1. glassy (HfO$_2$)$_{0.701}$(Y$_2$O$_3$)$_{0.188}$(P$_2$O$_5$)$_{0.11}$: ML-r²SCAN+rVV10 (remark: a learned potential made the glass) per-atom formation energy -3.58 eV/atom
2. orthorhombic MgAlGa$_{12}$Ag$_4$ intermetallic in Pnnn: ML-r²SCAN plasma energy 5.71 eV
3. glassy (Ta$_2$O$_5$)$_{0.299}$(GeO$_2$)$_{0.442}$(SiO$_2$)$_{0.26}$: ML-r²SCAN+rVV10 (remark: a learned potential made the glass) material density 5.26 g/cc
4. orthorhombic cesium aluminum hydride in Pnma, H-site vacancy ($\mathrm{V_{H}}$): ML-DD-RSH-CAM (remark: further charges may be stable) acceptor level (0/-1) above E$_v$ 6.38 eV
5. monoclinic Cu$_2$HgSiTe$_3$S in Cm, Cu-site vacancy ($\mathrm{V_{Cu}}$), at the chemical potential limit most favorable to the defect: ML-r²SCAN+rVV10 with HSE06 band edges (remark: further charges may be stable) formation energy with the Fermi level at midgap 0.07 eV
6. Zn0.5Cd0.5Se/AlAs0.8125Sb0.1875 on GaAs(110): ML-HSE06 with spin–orbit coupling (remark: this method failed a lab check) conduction band offset (second layer relative to the first layer) 0.43 eV
7. CsCoScF6 in Imma: ML-r²SCAN CBM effective mass 12.7 m0
8. BaZrTeSe2 in Pnma, (210) surface: ML-r²SCAN ionization potential (IP) 5.00 eV